Estimates for ideal, clean interfaces

Compound, Method, Work of separation [J/m²]
CsCl-type LiTl (110) grown on orthorhombic Ni2Ge (100), ML-predicted r²SCAN+rVV10, 1.82